Properties predicted by machine learning for materials that may not exist (not first-principles results).

crystal; space group; system; method; remark; result
amorphous gallium calcium boron aluminum oxide (Ga0.49Ca0.22B0.16Al0.13O1.39); -; -; ML-r2SCAN with HSE06's shift; "a learned potential made the glass; this method failed a lab check"; estimated Tauc optical gap 4.26 eV
In0.625Al0.375As0.6875Sb0.3125/CdS1−xSex (x = 0.5625), coherently strained to (001)-oriented ZnTe; -; -; ML-HSE06 + SOC; this method failed a lab check; CBM of CdS0.4375Se0.5625 relative to In0.625Al0.375As0.6875Sb0.3125 -0.34 eV
MgB3O3(OH)5·H2O; P-1; -; ML-r2SCAN and r2SCAN+rVV10; -; high-frequency dielectric constant 2.34
Ta8Ir; R-3; -; ML-optB86b-vdW; -; estimated E_gap 0.00 eV
hexagonal Mo2GaC(0001)/cubic TlBr(110) contact; -; -; ML-r2SCAN+rVV10 with HSE06 band edges; this method failed a lab check; Ec − EF at the interface -0.02 eV
silver tetrathiophosphate (Ag3PS4); Pmn21; Ni incorporated on the Ag sublattice; ML-r2SCAN with HSE06 band edges; further charges may be stable; trap level Et − Ev (0/+) 0.77 eV
KTaO3/SrSnO3 on AgNbO3(001); -; -; an ML model of a dielectric-dependent hybrid + SOC; this method failed a lab check; CBM of SrSnO3 relative to KTaO3 0.42 eV
Ti-Ni glass (34 at.% Ni, balance Ti); -; -; ML-r2SCAN; "a learned potential made the glass; the modulus is about 15% above a fully relaxed glass's"; modulus of elasticity in tension 101 GPa
amorphous Sb-As-Se-S (28 at.% As, 21 at.% Se and 7 at.% S, balance Sb); -; -; ML-r2SCAN+rVV10; a learned potential made the glass; density (d) 5.37 g/cm³
Nb9Ge2Zr; P-3c1; (12-32) surface; ML-r2SCAN; -; E_surf 2.16 J m⁻²
Ce4InAuN5Cl3; P21; -; ML-HSE06; -; estimated E_gap 1.81 eV
amorphous Sc52Hf48 oxide; -; -; ML-r2SCAN; a learned potential made the glass; dielectric constant κ (static) 20.1
zirconium diboride (ZrB2); Cmmm; (100) facet; an ML model of the study of adsorption in HSE06 (starting from r2SCAN's structures); -; DFT-HSE06 adsorption energy of atomic hydrogen -1.29 eV
Y2RuPt3Si4; Amm2; -; ML-r2SCAN; -; heat of formation -1.13 eV/atom
K2Pt(CN)4; Pccn; (010) surface; ML-r2SCAN; -; ionization potential 6.08 eV
amorphous Se-Ag (2 at.% Ag, balance Se); -; -; ML-r2SCAN+rVV10; a learned potential made the glass; density (d) 4.32 g/cm³
In0.375Al0.625P0.9375Sb0.0625/ZnS0.25Te0.75 on Si(001); -; -; ML-HSE06 + SOC; this method failed a lab check; VBM of In0.375Al0.625P0.9375Sb0.0625 relative to ZnS0.25Te0.75 -0.52 eV
amorphous Sb10Ge6Se84; -; -; ML-r2SCAN+rVV10; a learned potential made the glass; modulus of elasticity in tension 13.8 GPa
ZnGaAlTiN4; Pc; interstitial N; ML-HSE06; further charges may be stable; trap level Et − Ev (-/0) 2.51 eV
W3Y on amorphous ZrO2; -; -; ML-r2SCAN; a learned potential made the glass; work of separation W_sep without relaxation 3.64 J m⁻²
fcc Pt(111)/tetragonal Ta3B2(100); -; -; ML-r2SCAN+rVV10; this method failed a lab check; work of separation (WoS) 5.78 J m⁻²
MgRa3Ti2V2N8; P4mm; (001) facet; ML-r2SCAN; -; E_surf 0.41 J m⁻²
amorphous IGTO (In:Ga:Sn = 78:12:10); -; -; ML-r2SCAN; a learned potential made the glass; dielectric constant κ (static) 15.6
CoPt; Fd-3m; (110) surface; ML-r2SCAN; -; E_surf 2.02 J m⁻²
In0.6875Al0.125Ga0.1875As0.875Sb0.125/InxGa1−xAs (x = 0.1875), coherently strained to (001)-oriented InAs; -; -; ML-HSE06 + SOC; this method failed a lab check; CBM of In0.1875Ga0.8125As relative to In0.6875Al0.125Ga0.1875As0.875Sb0.125 -0.05 eV
Cu2HgP; F222; -; ML-r2SCAN, quasi-harmonic to first order; -; r²SCAN orientation-averaged coefficient of linear thermal expansion at 300 K 19.8 ppm/°C
MoCoY2; Cmcm; (131) facet; an ML model of the study of adsorption in HSE06+D4 (starting from r2SCAN's structures); -; adsorption energy of oxygen from HSE06 with the D4 dispersion correction -3.01 eV
Mg3Ni2Ir3B; P-3m1; -; ML-r2SCAN; -; heat of formation -0.33 eV/atom
lutetium niobate (LuNbO4); I41md; -; ML-HSE06; -; estimated E_gap 4.40 eV
Zn4CuAgRu2; P4/mmm; -; ML-r2SCAN; -; estimated E_gap 0.00 eV
stack of two NbHfTe4 monolayers; -; -; ML-r2SCAN+rVV10; this method failed a lab check; reversible work of separation per unit interface area 0.362 J m⁻²
amorphous Si26.8B5.6Al4.8O50.3N12.6; -; -; ML-r2SCAN+rVV10; a learned potential made the glass; modulus of elasticity in tension 90 GPa